## IrGeO4 in I41md, tetragonal
ML-DFT-r2SCAN results
remark: without LO-TO splitting
ω_max(Γ): 803 cm^-1

## VCu2Si6H8O14 in Immm, orthorhombic
ML-DFT-r2SCAN results
predicted band gap: 1.11 eV

## a-HfO2 covered by VZn
ML-DFT-r2SCAN results
remark: a learned potential made the glass
work per unit area to separate the interface without relaxation: 1.48 J/m2

## Sc2BeC2 in I4/mmm, tetragonal
ML-DFT-HSE06 results
formation enthalpy: -0.45 eV/atom

## Ca6PPd2N in Cmm2, orthorhombic, (150) surface
ML-DFT-r2SCAN results
specific surface energy: 0.72 J/m2

## FePt4 in I4/m, tetragonal
ML-DFT-PBEsol results
electrical resistivity at 300 K: 24.1 μΩ cm

## TaOF3 in Cmcm
ML-r2SCAN+rVV10 results
CBM effective mass: 0.62 m0

## melt-quenched amorphous Si–Se–S (25 at.% Si, 68 at.% Se and 7 at.% S)
ML-DFT-r2SCAN results
remark: a learned potential made the glass
static relative permittivity: 5.85

## K2ScF5 in C2/m
ML-r2SCAN and HSE06 results
high-frequency dielectric constant: 1.97

## diamond (111) covered by TaRu
ML-r2SCAN with HSE06 band edges results
remark: this method failed a lab check
φ_Bn: 4.18 eV

## melt-quenched amorphous SiZrPOx (Si:Zr:P = 81:15:4)
ML-r2SCAN+rVV10 results
remark: a learned potential made the glass
tensile modulus: 65 GPa

## 6H-SiC (0001) covered by WIr3
ML-r2SCAN with HSE06 band edges results
remark: this method failed a lab check
φ_Bn: 1.79 eV